Properties predicted by machine learning.

Crystal & Method & Remark & Electron barrier from the first layer into the second [eV] \\
\hline
LaAl$_{0.25}$Sc$_{0.75}$O$_3$/BaSnO$_3$ (substrate: KTaO$_3$(001)) & an ML model of a dielectric-dependent hybrid with spin–orbit coupling & this method failed a lab check & -3.31 \\
β-AlGaO$_3$/β-Ga$_2$O$_3$ (substrate: β-Al$_{0.75}$In$_{0.5}$Ga$_{0.75}$O$_3$(001)) & an ML model of a dielectric-dependent hybrid with spin–orbit coupling & this method failed a lab check & -0.87 \\
BaZr0.75Sn0.25O3/La0.5Bi0.5ScO3 on LaGa0.75Sc0.25O3(001) & an ML model of a dielectric-dependent hybrid with spin–orbit coupling & this method failed a lab check & -0.56 \\
La$_{0.5}$Bi$_{0.5}$Sc$_{0.5}$In$_{0.5}$O$_3$/NaSbO$_3$ (substrate: NaNbO$_3$(001)) & an ML model of a dielectric-dependent hybrid with spin–orbit coupling & this method failed a lab check & -2.09 \\
β-Al$_{0.5}$In$_{0.5}$GaO$_3$/β-Al$_{0.25}$Ga$_{1.75}$O$_3$ (substrate: β-Ga$_2$O$_3$($\bar{2}$01)) & an ML model of a dielectric-dependent hybrid with spin–orbit coupling & this method failed a lab check & 0.07 \\
β-AlGaO$_3$/β-In$_{0.25}$Ga$_{1.75}$O$_3$ (substrate: β-In$_2$O$_3$(010)) & an ML model of a dielectric-dependent hybrid with spin–orbit coupling & this method failed a lab check & -1.00 \\
PbHfO$_3$/BaSnO$_3$ (substrate: Ba$_{0.5}$Pb$_{0.5}$Hf$_{0.25}$Sn$_{0.75}$O$_3$(001)) & an ML model of a dielectric-dependent hybrid with spin–orbit coupling & this method failed a lab check & -1.69 \\
β-Ga2O3/β-Al0.25Ga1.75O3 on β-Al0.25In0.25Ga1.5O3(010) & an ML model of a dielectric-dependent hybrid with spin–orbit coupling & this method failed a lab check & 0.23 \\
β-AlScO$_3$/β-Ga$_2$O$_3$ (substrate: β-Ga$_2$O$_3$(010)) & an ML model of a dielectric-dependent hybrid with spin–orbit coupling & this method failed a lab check & -1.87 \\
Sr0.5Pb0.5ZrO3/BiGaO3 on NdGaO3(001) & an ML model of a dielectric-dependent hybrid with spin–orbit coupling & this method failed a lab check & -0.87 \\
PbSnO3/KNbO3 on Ba0.5Sr0.5TiO3(001) & an ML model of a dielectric-dependent hybrid with spin–orbit coupling & this method failed a lab check & -0.72 \\
SrTiO3/Sr0.5Pb0.5Hf0.75Ti0.25O3 on NaTa0.5Sb0.5O3(001) & an ML model of a dielectric-dependent hybrid with spin–orbit coupling & this method failed a lab check & 0.71 \\
β-In0.25Ga1.75O3/β-Al1.25Ga0.75O3 on β-Al0.75Ga1.25O3(001) & an ML model of a dielectric-dependent hybrid with spin–orbit coupling & this method failed a lab check & 1.38 \\
YScO$_3$/KTa$_{0.5}$Sb$_{0.5}$O$_3$ (substrate: SrTiO$_3$(001)) & an ML model of a dielectric-dependent hybrid with spin–orbit coupling & this method failed a lab check & -1.85 \\
Ba$_{0.5}$Sr$_{0.5}$TiO$_3$/NaSbO$_3$ (substrate: La$_{0.5}$Bi$_{0.5}$AlO$_3$(001)) & an ML model of a dielectric-dependent hybrid with spin–orbit coupling & this method failed a lab check & -0.79 \\
β-AlIn0.25Ga0.75O3/β-Al1.25In0.5Ga0.25O3 on β-Al0.25In0.25Ga1.5O3(010) & an ML model of a dielectric-dependent hybrid with spin–orbit coupling & this method failed a lab check & -0.19 \\
La0.5Y0.5ScO3/YIn0.5Lu0.5O3 on BiIn0.75Lu0.25O3(001) & an ML model of a dielectric-dependent hybrid with spin–orbit coupling & this method failed a lab check & -0.48 \\
Sr$_{0.5}$Pb$_{0.5}$TiO$_3$/BiAlO$_3$ (substrate: Ba$_{0.5}$Pb$_{0.5}$TiO$_3$(001)) & an ML model of a dielectric-dependent hybrid with spin–orbit coupling & this method failed a lab check & -0.24 \\
β-AlIn$_{0.25}$Ga$_{0.75}$O$_3$/β-Al$_{1.25}$In$_{0.5}$Ga$_{0.25}$O$_3$ (substrate: β-Al$_{1.5}$Ga$_{0.5}$O$_3$($\bar{2}$01)) & an ML model of a dielectric-dependent hybrid with spin–orbit coupling & this method failed a lab check & -0.07 \\
PbTiO$_3$/K$_{0.5}$Ag$_{0.5}$NbO$_3$ (substrate: GdScO$_3$(001)) & an ML model of a dielectric-dependent hybrid with spin–orbit coupling & this method failed a lab check & -0.43 \\
β-Ga$_2$O$_3$/β-AlIn$_{0.25}$Ga$_{0.75}$O$_3$ (substrate: β-Al$_{0.25}$Ga$_{1.75}$O$_3$(001)) & an ML model of a dielectric-dependent hybrid with spin–orbit coupling & this method failed a lab check & 0.52 \\
LaGaO$_3$/La$_{0.5}$Y$_{0.5}$LuO$_3$ (substrate: NaNbO$_3$(001)) & an ML model of a dielectric-dependent hybrid with spin–orbit coupling & this method failed a lab check & 1.35 \\
β-Al$_{1.5}$Ga$_{0.5}$O$_3$/β-Al$_{0.75}$Ga$_{1.25}$O$_3$ (substrate: β-Al$_{0.5}$Ga$_{1.5}$O$_3$(001)) & an ML model of a dielectric-dependent hybrid with spin–orbit coupling & this method failed a lab check & -0.67 \\
BaHf$_{0.75}$Ti$_{0.25}$O$_3$/Ba$_{0.5}$Sr$_{0.5}$TiO$_3$ (substrate: KTa$_{0.75}$Sb$_{0.25}$O$_3$(001)) & an ML model of a dielectric-dependent hybrid with spin–orbit coupling & this method failed a lab check & -0.75 \\